Output of a DFT surrogate for possibly hypothetical materials (not calculations):

With ML-r²SCAN, we obtain for TeLa4Rh4 [Immm] a predicted band gap of 0.0 eV.